{"formula": "rhombohedral Ta2Nb2Zr3", "sg": "R-3m, No. 166", "xc": "ML-r2SCAN meta-GGA", "DOS at the Fermi level (SOC included) [per eV per atom]": 1.33}
{"formula": "trigonal SrRu2O4", "sg": "P31m, No. 157", "xc": "ML-r2SCAN meta-GGA", "intensity of the strongest IR band [km/mol]": 1839}
{"formula": "AlSb0.6875As0.3125/Al0.3125In0.6875P, strained to In0.5625Al0.4375As (001)", "xc": "ML-HSE06+SOC", "estimated energy gap of In0.6875Al0.3125P [eV]": 1.80}
{"formula": "triclinic Rh2Pd13", "sg": "P-1, No. 2", "xc": "ML-r2SCAN meta-GGA", "ε_2 at 0.5 eV excluding the intraband (Drude) term": 120}
{"formula": "monoclinic CuV3O8", "sg": "Cm, No. 8", "xc": "ML-PBEsol+U", "square of the maximum thickness-mode electromechanical coupling factor [%]": 5.56}
{"formula": "rhombohedral Ba2SrTeSe6", "sg": "R-3, No. 148", "case": "at a temperature of 300 K", "xc": "ML-r2SCAN meta-GGA", "heat-capacity-weighted mean anharmonic linewidth relative to frequency (%)": 6.60}
{"formula": "monoclinic Ca2Pt2MnS3", "sg": "Cm, No. 8", "xc": "ML-r2SCAN meta-GGA", "perceptual lightness L*": 64.7}
{"formula": "Lu12Zr11PO41N", "sg": "P1", "xc": "ML-r2SCAN meta-GGA", "E_ZPE [meV per atom]": 66.2}
{"formula": "orthorhombic NiIn2O5", "sg": "Cmmm, No. 65", "xc": "ML-r²SCAN+U", "bulk modulus B [GPa]": 174}
{"formula": "tetragonal Ag2MgGeS4", "sg": "I-42m, No. 121", "xc": "ML-r²SCAN shifted to the HSE06 gap", "n_⊥c (λ = 589 nm)": 2.54}
{"formula": "LiZr3MnTe17", "sg": "I4/mmm", "xc": "ML-r2SCAN meta-GGA", "absorption cross section per unit volume of a small sphere in water from 400 to 700 nm [μm²/μm³]": 13.7}
{"formula": "NiNb4Se8", "sg": "P63/mmc", "xc": "ML-r2SCAN meta-GGA", "largest gap in the phonon spectrum [cm-1]": 8}